Predictions of a model fitted to DFT for real and hypothetical materials (not simulated directly)

Within ML-DFT-r2SCAN, a dilute Sr solute in Ti [P63/mmc] is found to have a solution energy relative to the elemental solute of 3.34 eV. amorphous Te$_{45}$As$_{33}$Sb$_{22}$ was studied in ML-DFT-r2SCAN (remark: a learned potential made the glass), where its ε(0) equals 34.6. a-HfSiO$_{4}$ with a crystalline Ti$_{3}$AlN$_{4}$ metal gate was studied in ML-DFT-r2SCAN (remark: a learned potential made the glass; this method failed a lab check), where its gate electrode EWF equals 3.85 eV. The (1110) facet of barium silver lead oxide (BaAg$_{2}$Pb$_{2}$O$_{4}$) [I$\bar{4}$m2, #119] was studied in ML-DFT-r2SCAN, where its ionisation energy equals 4.34 eV. Within ML-DFT-r2SCAN, amorphous GaO$_{0.75}$N$_{0.5}$ (remark: a learned potential made the glass) is found to have a formation energy of -1.60 eV/atom. a RhPb/CdTe(001) Schottky junction was studied in ML-DFT-r2SCAN, where its interfacial energy σ equals 0.45 J m⁻². Within ML-DFT-r2SCAN, Ta8NiPd [P4/mmm] is found to have a predicted E$_{gap}$ of 0.00 eV. Within ML-r2SCAN with HSE06 band edges, a Ru$_{2}$B$_{3}$/ZnO(10$\bar{1}$0) Schottky junction (remark: this method failed a lab check) is found to have a Schottky barrier height for electrons of -0.11 eV. Within ML-r2SCAN+U on a learned potential's paths, Sr migration by the vacancy mechanism in Sr3Ni2O7 [I4/mmm] (charge: 2, path: the easiest) is found to have a diffusion energy barrier of 1.98 eV. Ba2ZrSe4 [I4/mmm] was studied in ML-r2SCAN+rVV10 (remark: without LO-TO splitting), where its highest Γ-point phonon frequency equals 243 cm^-1. Hf$_{3}$Ru$_{3}$As$_{2}$Si [P$\bar{6}$2m, #189] was studied in ML-DFT-HSE06, where its predicted E$_{gap}$ equals 0.00 eV. NiAl(110) on MoB(112) (α-MoB structure) was studied in ML-r2SCAN+rVV10 (remark: this method failed a lab check), where its interface separation energy equals 3.56 J m⁻². Within ML-DFT-HSE06, SrMg$_{5}$Cu$_{2}$P$_{4}$OsO$_{22}$ [P2$_{1}$, #4] is found to have a predicted E$_{gap}$ of 1.82 eV. Within ML-r2SCAN+rVV10, amorphous N41Te59 (remark: a learned potential made the glass) is found to have an E of 23.7 GPa. Within ML-r2SCAN+rVV10, barium bismuth telluride (Ba$_{9}$Bi$_{2}$Te$_{6}$) [Cmcm, #63] is found to have an enthalpy of formation of -1.81 eV/atom. Within ML-r2SCAN with HSE06 band edges, antisite Ca on the N sublattice ($\mathrm{Ca_{N}}$) in calcium niobium nitride (Ca$_{2}$NbN$_{3}$) [Cmc2$_{1}$, #36] (remark: further charges may be stable) is found to have a charge-state transition level (+/0) referenced to the VBM of 2.52 eV. Within ML-r2SCAN+rVV10, amorphous Se$_{40}$Te$_{33}$Ge$_{27}$ (remark: a learned potential made the glass) is found to have a gravimetric density of 4.73 g/cm³. Within ML-DFT-r2SCAN, the (110) surface of IrPtPd2Y4 [I4/mmm] is found to have a surface energy γ of 1.13 J m⁻². Within ML-r2SCAN with HSE06's shift, amorphous HfO$_{2}$-Al$_{2}$O$_{3}$-La$_{2}$O$_{3}$ (molar ratio 67.5:17.2:15.2) (remark: a learned potential made the glass; this method failed a lab check) is found to have a predicted Tauc-plot optical bandgap of 5.65 eV. lanthanum platinum antimonide (La$_{5}$PtSb$_{4}$) [I4/mmm, #139] was studied in ML-r2SCAN+rVV10, where its modulus of rigidity equals 29.8 GPa. Within ML-DFT-r2SCAN, VTe5 [P2/m] is found to have a K$_{0}$ of 20.0 GPa. amorphous As$_{57}$Sb$_{33}$Se$_{10}$ was studied in an ML model of a learned potential, where its specific mass equals 5.35 g/cm³. The (001) facet of cesium barium arsenide (CsBaAs$_{3}$) [C2/m, #12] (from the bulk band edges) was studied in ML-DFT-HSE06, where its ionisation energy equals 2.21 eV. Within ML-r2SCAN+rVV10, amorphous Hf64Ti31Ta5 oxide (remark: a learned potential made the glass) is found to have an E of 140 GPa. The (10-11) surface of Sc6TeO12 [R-3] was studied in ML-DFT-r2SCAN, where its ionisation energy equals 6.61 eV. Within ML-r2SCAN+rVV10, bilayer Mg$_{3}$Si$_{4}$O$_{10}$(OH)$_{2}$ (remark: this method failed a lab check) is found to have a separation energy per unit area of 0.247 J m⁻². Within ML-HSE06 + spin-orbit coupling, a GaAs$_{1-x}$Sb$_{x}$ (x = 0.5625)/In$_{0.5}$Al$_{0.25}$Ga$_{0.25}$As$_{0.5625}$Sb$_{0.4375}$ heterostructure (substrate: Cd$_{0.25}$Mg$_{0.75}$Se(110)) (remark: this method failed a lab check) is found to have a VBO (GaAs$_{0.4375}$Sb$_{0.5625}$ − In$_{0.5}$Al$_{0.25}$Ga$_{0.25}$As$_{0.5625}$Sb$_{0.4375}$) of 0.14 eV. Within ML-DFT-HSE06, a (021)-oriented C$_{5}$H$_{6}$AgNO$_{3}$ surface [P2$_{1}$/c, #14] (from the bulk band edges) is found to have an ionisation energy of 6.32 eV. amorphous Mg$_{0.46}$Si$_{0.44}$La$_{0.1}$O$_{0.99}$N$_{0.33}$ was studied in ML-DFT-r2SCAN (remark: a learned potential made the glass), where its formation energy equals -2.52 eV/atom. amorphous Al36Ge34Ta30 oxide was studied in ML-DFT-HSE06 (remark: a learned potential made the glass), where its predicted electronic band gap taking tail states into account equals 4.89 eV. Within ML-DFT-HSE06, a (110)-oriented ordered KTe$_{0.5}$Se$_{1.5}$ surface [P2$_{1}$/c, #14] (from the bulk band edges) is found to have an ionisation energy of 5.35 eV. amorphous B$_{2}$O$_{3}$-SiO$_{2}$-Al$_{2}$O$_{3}$ (molar ratio 50:48.5:1.5) was studied in ML-r2SCAN+rVV10 (remark: a learned potential made the glass), where its gravimetric density equals 2.05 g/cm³.